Estimates for ideal, clean interfaces

ML-predicted r2SCAN+rVV10 run on Im-3m Na(110) on F-43m InSb(110) (remark: this method failed a lab check: work of separation) finished: work of separation = 1.05 J/m²
ML-predicted r2SCAN+rVV10 run on ZrB12(111) with an Au(111) overlayer finished: work of separation = 2.89 J/m²